formula; space group; system; theory; remark; result
amorphous tantalum titanium silicon lanthanum oxide (Ta₀.₄₅Ti₀.₃₇Si₀.₁₃La₀.₀₅O₂.₂); -; -; ML-r2SCAN+rVV10; a learned potential made the glass; E-modulus 92 GPa
a-Se-Sb-As (26 at.% Sb and 8 at.% As, balance Se); -; -; ML-r2SCAN+D3; a learned potential made the glass; predicted band gap excluding tail states 1.21 eV
CuO₆TeZn₂; I4/m, No. 87; (001) surface plane; ML-r2SCAN+U; -; ionization potential (IP) 6.62 eV
GeP₂Zn; I-42d, No. 122; In_{Ge}; ML-HSE06; further charges may be stable; acceptor ionization energy (0/−1) 0.03 eV
Sc4Re4Mo4P9C3; P63mc; (10-10) surface; ML-r2SCAN; -; specific surface energy 1.87 J m-2
P₃Sr; C2/m, No. 12; -; ML-r2SCAN; -; hole effective mass 0.66 m_0
amorphous Ga89Al11 oxide; -; -; ML-r2SCAN+rVV10; a learned potential made the glass; ΔE_f -2.14 eV atom⁻¹
CaFe₈Ge₁₂Pr; P4/mmm, No. 123; -; ML-r2SCAN; 4f levels left out; predicted E_gap 0.00 eV
amorphous SiO2/HfO2 with an oxide layer of Be, at 10.9×10¹⁴ cations/cm²; -; -; ML-r2SCAN; "a learned potential made the glass; this method failed a lab check; the HfO2 is largely crystalline"; ΔV_th 0.054 V
BaO₁₀W₃; P2₁/c, No. 14; (110) surface plane; ML-r2SCAN; -; specific surface energy 0.54 J m-2
cubic KCl(110)/tetragonal BaHBr(101) heterostructure, coincidence cell 4; -; -; ML-r2SCAN+rVV10 with HSE06 band edges; -; barrier height for holes going from the film to the substrate -1.93 eV
CGe; P6₃mc, No. 186; (0001) surface plane, from the bulk band edges; ML-r2SCAN; -; ionization potential (IP) 5.91 eV
BrCl₂U; Cmcm, No. 63; -; ML-r2SCAN+rVV10; -; conduction-band effective mass 1.15 m_0
a-Hf-La-Ba-Al-O (cation ratio Hf:La:Ba:Al = 78:14:5:3); -; -; ML-r2SCAN with HSE06's shift; "a learned potential made the glass; this method failed a lab check"; predicted E_g (Tauc) 5.54 eV
Li₃PaPb₂S₆; C2/m, No. 12; -; ML-r2SCAN; -; shear modulus 24.2 GPa
Pm-3m HfRu(111) on Pm-3m BaNbO3(100); -; -; ML-r2SCAN+rVV10; this method failed a lab check; separation work 3.08 J m-2
I₃La; R-3, No. 148; -; ML-r2SCAN+rVV10; -; conduction-band effective mass 3.8 m_0
I₃RbSn; P4/mbm, No. 127; (100) surface plane, from the bulk band edges; ML-HSE06; -; ionization potential (IP) 4.80 eV
As₄GaK₄Tl; P2₁/c, No. 14; Ni_{Ga}; ML-DD-RSH-CAM; further charges may be stable; acceptor ionization energy (0/−1) 0.59 eV
Ir₂LaSbSi; P-6m2, No. 187; -; ML-r2SCAN; -; formation energy from the elements -0.89 eV atom⁻¹
Ag₂Sc₃Si₃; Cmcm, No. 63; -; ML-PBEsol; -; shear modulus 57 GPa
GaAs0.5625Sb0.4375/InAs0.125P0.875 on Al0.375Ga0.625Sb(001); -; -; ML-HSE06 with spin–orbit coupling; this method failed a lab check; barrier height for holes going from the first layer to the second layer 0.63 eV
Er₅Si₃ deposited on AlGaAs₂(001); -; -; ML-r2SCAN; -; interface energy E_int -0.75 J m-2
a-Se-As-S (33 at.% As and 16 at.% S, balance Se); -; -; ML-r2SCAN+rVV10; a learned potential made the glass; E-modulus 14.0 GPa
RhSi on c-BN(110); -; -; ML-r2SCAN; -; interface energy E_int 3.98 J m-2
ordered Hf₀.₂Zr₀.₈Co; P4/mmm, No. 123; -; ML-r2SCAN; -; B_0 141 GPa
In0.4375Ga0.5625Sb/InAs0.9375Sb0.0625 on GaSb(001); -; -; ML-HSE06 with spin–orbit coupling; this method failed a lab check; barrier height for holes going from the first layer to the second layer 0.66 eV
amorphous indium calcium tin tungsten oxide (In₀.₄₃Ca₀.₃₄Sn₀.₁₂W₀.₁₁O₁.₅₅₅); -; -; ML-r2SCAN+rVV10; a learned potential made the glass; ΔE_f -2.27 eV atom⁻¹
AlFeNi; I4mm, No. 107; -; ML-HSE06; -; predicted E_gap 0.00 eV
orthorhombic Cu₂SnTe₃(010) contact to orthorhombic BaNb₂O₆(010); -; -; ML-r2SCAN+rVV10 with HSE06 band edges; this method failed a lab check; electron barrier height 0.75 eV
H₈MnO₆Si₁₀; C2/c, No. 15; -; ML-r2SCAN+rVV10; -; B_0 19.6 GPa
Fe₁₄Mo₇Rh₉; P4/mmm, No. 123; -; ML-r2SCAN; -; formation energy from the elements -0.03 eV atom⁻¹